Estimates only: a machine-learned model predicted what each named method would give, and no value below is a calculation or measurement. Some random noise has been added.

For substitutional Mg on the Si site and the Mn-on-Ge substitution in adjacent positions in the SiGe lattice, we find the surrogate HSE06 binding energy (cost of moving the two defects far apart, all species neutral) to be 0.2 eV.
The surrogate r2SCAN+rVV10 data give the work of separation (relaxed separated slabs minus the joined interface, per unit area, with the impurity on its preferred side) for the Pb(001)/WO2(111) (tugarinovite structure) interface with 1.44 ML of S (remark: this method has passed no lab check, and failed one on pairs that react) as 0.94 J/m².
Note on the Ag interstitial in the first coordination shell of a substitutional B atom in Si (Fd-3m) (remark: all defects neutral): defect-pair binding energy with surrogate HSE06 is about 1.0 eV.
Note that the surrogate r2SCAN interface segregation energy for Be substituting for Ge at the interface of Ge(111) with an overlayer of Nb (remark: an idealized interface) is about -0.83 eV.
The minimum segregation energy (interface minus semiconductor interior, at the most favourable site) obtained with surrogate r2SCAN for a single N interstitial at the junction of amorphous Y2Zr2O7 and Si3Ge(001) (remark: an idealized interface; a learned potential made the glass) is -1.07 eV.
The surrogate HSE06 binding energy (separated minus paired, all defects neutral) for the F_i defect and S at an interstitial site in adjacent positions in the β-Ga2O3 lattice is 2.0 eV.
Going by surrogate r2SCAN+rVV10, the interfacial work of separation for the Mg(0001)/MgO(001) (rock salt structure) boundary decorated with 5.2e14 F atoms per square centimetre (remark: this method failed a lab check: a work of adhesion's change between two substrates) should be 0.47 J/m2.
For the nearest-neighbour pair of one Be atom in place of a host Sn atom and the Br_O substitutional defect in SnO (P4/nmm), the neutral binding energy (referenced to the two isolated neutral defects, positive if pairing is favoured) expected from surrogate HSE06 is about 1.77 eV.
Going by surrogate HSE06, the neutral binding energy (referenced to the two isolated neutral defects, positive if pairing is favoured) for a defect pair in BN (P63/mmc) with Bi on the N sublattice next to interstitial vanadium should be 0.22 eV.
As for an interface between Pt2Si and SiGe(001) containing the Be-on-Si substitution (remark: an idealized interface), the minimum segregation energy (interface minus semiconductor interior, at the most favourable site) with surrogate r2SCAN comes out at -1.09 eV.
Surrogate r2SCAN predicts the segregation energy (best interface site versus semiconductor bulk, negative values favour pile-up) for interstitial Sc at the interface of Ge(001) with an overlayer of Pd (remark: an idealized interface) to be -2.0 eV.
The surrogate r2SCAN result for the work of separation of a layer of CuAu(101) on a substrate of ZrO2(001) (tetragonal zirconia structure) with B at 11.6 atoms per nm² sandwiched between them (remark: not checked against measurements) is 1.4 J/m².
Evaluating the defect-defect binding energy for Cu at an interstitial site next to N substituting for O in bixbyite In2O3 (remark: all defects neutral) with surrogate HSE06 gives about 2.9 eV.
The surrogate r2SCAN functional places the best-site segregation energy (interface minus semiconductor interior) for substitutional P on the Si site at the interface of Si(111) with an overlayer of LaIr5 (relaxed from COD 1523280) (remark: an idealized interface) at -0.91 eV.
